Surrogate-model predictions for known or invented materials (not calculations)

Task: estimate the ML-DFT (r2SCAN) result for LuNdGe2 (space group Pnma).
Answer: resistivity times mean free path along best axis 14.1 ×10⁻¹⁶ Ω m²

Task: estimate the ML-DFT (r2SCAN) result for NaFe2Ge4B2 (space group C2/m).
Answer: resistivity times mean free path along worst axis 86 ×10⁻¹⁶ Ω m²

Task: estimate the ML-DFT (r2SCAN) result for AlSi (space group P2/c).
Answer: colour CIELAB (L*) 79.7

Q: What does ML-DFT (r2SCAN) give for Th(TeO3)2 (space group P2_1/c)?
A: The distance to the next conduction band is 0.01 eV.

Task: estimate the ML-r2SCAN+U result for BaFeGaP2O8(OH)2 (space group C2/c).
Answer: Debye temperature 500 K

Q: What does ML-DFT (r2SCAN) give for Mn3Nb2Fe4As3Ir5 (space group Pmc21)?
A: The largest spin moment within a sphere is 3.62 μB.

Task: estimate the ML-DFT (r2SCAN) result for In10Ag17Sb3O6 (space group Cm).
Answer: states at Fermi level with spin-orbit coupling 0.199 per eV per atom

Q: What does ML-DFT (r2SCAN) give for SrHf2Al5In4Ni4 (space group R3m)?
A: The mean sound speed is 3.08 km/s.